Machine-learning estimates, not calculations

{"compound": "HfO2", "space_group": "Pca21", "system": "Fe on Hf's site next to Sc on Hf's site", "method": "ML-predicted HSE06", "binding energy (positive if they attract) (Fe_Hf(+1) + Sc_Hf(0) → Fe_Hf–Sc_Hf(+1)) [eV]": 0.32}
{"compound": "β-Ga₂O₃", "system": "vacancy-assisted diffusion of substitutional strontium on gallium sites, charge state -4", "method": "ML-estimated HSE06", "migration barrier [eV]": 2.32}
{"compound": "monoclinic ZrO₂", "system": "interstitial arsenic (Asᵢ) diffusion, charge state +3", "method": "surrogate r2SCAN", "migration barrier [eV]": 3.05}
{"compound": "Al2O3", "space_group": "C2/m", "system": "Ta migration by the interstitial mechanism, θ-phase, charge +3", "method": "ML-estimated r2SCAN", "migration barrier [eV]": 1.7}
{"compound": "4H-SiC", "space_group": "P63mc", "system": "N on C's site next to Y on C's site", "method": "estimated HSE06", "remark": "shallow levels aren't counted", "transition level above valence band (+3/+2) [eV]": 0.27}